compound  space group  case  functional  swap energy ΔE_swap for two nearby atoms [eV]
Ir-Sn compound IrSn₄  #152  single Sn ↔ Ir site swap, charge: 0  ML-r²SCAN  2.81
C₁₃H₁₀N₂O  #4  single N ↔ C site swap, charge: 0  ML-r²SCAN  0.30
BaGeO₃  #4  single Ba ↔ Ge site swap, charge: 0  ML-r²SCAN  5.02
Mn₆Se (manganese selenide)  #2  single Se ↔ Mn site swap, charge: 0  ML-r²SCAN  1.60
Ti-Ta-Mn compound Ti₃TaMn₈  #156  single Mn ↔ Ta site swap, charge: 0  ML-r²SCAN  0.38
Mn-Fe-Ni compound MnFeNi₄  #12  single Fe ↔ Ni site swap, charge: 0  ML-r²SCAN  0.03
Ca₄O₃F₂  #15  single F ↔ O site swap, charge: 0  ML-r²SCAN  0.52
PbMo2O8  P-31c  Pb and Mo on each other's sites, charge: 0  ML-r2SCAN+rVV10  3.15
ordered Sr₁.₅Ca₀.₅Sn  #72  single Sr ↔ Ca site swap, charge: 0  ML-r²SCAN  0.13
GaVMo₃S₈ (gallium vanadium molybdenum sulfide)  #160  single V ↔ Mo site swap, charge: 0  ML-r2SCAN+rVV10  0.24
Mo₂OF₂  #12  single F ↔ O site swap, charge: 0  ML-r²SCAN  1.48
YRh₂Si₂ (yttrium rhodium silicide)  #139  single Rh ↔ Si site swap, charge: 0  ML-r²SCAN  2.93